Estimated by a model fitted to DFT

When Pm-3m ZrIr3(111) on P4/mmm TiAl(001) is calculated with estimated r2SCAN+rVV10, the separation work is 5.48 J m⁻².

When tetragonal barium titanate (210) covered by bcc sodium(110) is calculated with estimated r2SCAN+rVV10 (remark: this method failed a lab check: work of separation), the separation work is 1.17 J m⁻².

We ran estimated r2SCAN+rVV10 on orthorhombic zirconium monosilicide (001) covered by bcc molybdenum(110) and found that its separation work is 4.01 J m⁻².

We ran estimated r2SCAN+rVV10 on perovskite SrBiO<sub>3</sub>(011) covered by cubic SrMg(110) (remark: this method failed a lab check: work of separation) and found that its separation work is 3.64 J m⁻².

We ran estimated r2SCAN+rVV10 on cubic iridium(110) covered by rock-salt thorium monophosphide (100) and found that its separation work is 3.85 J m⁻².

We ran estimated r2SCAN+rVV10 on tetragonal CoGa<sub>3</sub>(111) covered by cubic MgPd(111) and found that its separation work is 3.03 J m⁻².

We ran estimated r2SCAN+rVV10 on Al<sub>3</sub>Sc(111) in contact with PdCoO<sub>2</sub>(01−12) (remark: this method has passed no lab check, and failed one on pairs that react) and found that its ideal work of separation (W<sub>sep</sub>) is 2.98 J m⁻².

When tin selenide (100) (Pnma) covered by tetragonal titanium aluminide (110) is calculated with estimated r2SCAN+rVV10 (remark: this method failed a lab check: work of separation), the separation work is 1.34 J m⁻².

We ran estimated r2SCAN+rVV10 on monoclinic yttrium disilicate (010) covered by cubic germanium(111) and found that its separation work is 0.69 J m⁻².

When tetragonal yttrium tetraboride (110) covered by tetragonal copper dialuminide (110) is calculated with estimated r2SCAN+rVV10, the separation work is 2.83 J m⁻².

When beryllium(0001) in contact with La-terminated lanthanum oxyorthosilicate (010) is calculated with estimated r2SCAN+rVV10 (remark: this method failed a lab check: a work of adhesion's change between two substrates), the ideal work of separation (W<sub>sep</sub>) is 0.89 J m⁻².

We ran estimated r2SCAN+rVV10 on Pa-3 RuSe2(100) on I-42d AgGaSe2(101) and found that its separation work is 0.65 J m⁻².

When P63/mmc Ho(0001) on Cmcm ZrSi2(010) is calculated with estimated r2SCAN+rVV10, the separation work is 3.62 J m⁻².

When hexagonal Hf<sub>5</sub>Al<sub>3</sub>N(10-10) covered by WC-type molybdenum phosphide (0001) is calculated with estimated r2SCAN+rVV10, the separation work is 4.48 J m⁻².

We ran estimated r2SCAN+rVV10 on rhombohedral cadmium cyanamide (01-12) covered by tetragonal Zr<sub>3</sub>Ge(100) (remark: this method failed a lab check: work of separation) and found that its separation work is 2.25 J m⁻².

When P63/mmc Ru(0001) on Fd-3m HfW2(111) is calculated with estimated r2SCAN+rVV10, the separation work is 5.98 J m⁻².

We ran estimated r2SCAN+rVV10 on Pm-3m LuMg(100) on Pnma Sb2S3(100) (remark: this method failed a lab check: work of separation) and found that its separation work is 4.27 J m⁻².

When C15 YNi<sub>2</sub>(111) covered by monoclinic tantalum diarsenide (10-1) is calculated with estimated r2SCAN+rVV10, the separation work is 2.82 J m⁻².

We ran estimated r2SCAN+rVV10 on CsCl-type PrCd(100) covered by tetragonal zirconium silicon sulfide (001) and found that its separation work is 1.68 J m⁻².

When α-B<sub>6</sub>O(01-12) covered by rhombohedral LiPb(01-12) is calculated with estimated r2SCAN+rVV10 (remark: this method failed a lab check: work of separation), the separation work is 2.04 J m⁻².

When cubic gallium phosphide (111)B covered by hexagonal AuSn(0001) is calculated with estimated r2SCAN+rVV10 (remark: this method failed a lab check: work of separation), the separation work is 2.05 J m⁻².

We ran estimated r2SCAN+rVV10 on orthorhombic lead(II) oxide (100) covered by orthorhombic palladium monogermanide (011) (remark: this method failed a lab check: work of separation) and found that its separation work is 0.47 J m⁻².

When Cu<sub>3</sub>Au(111) in contact with Zr-terminated zirconium tin carbide (0001) is calculated with estimated r2SCAN+rVV10 (remark: this method has passed no lab check, and failed one on pairs that react), the ideal work of separation (W<sub>sep</sub>) is 3.75 J m⁻².

We ran estimated r2SCAN+rVV10 on Pm-3m Sc3InN(110) on Fm-3m NaI(100) (remark: this method failed a lab check: work of separation) and found that its separation work is 0.55 J m⁻².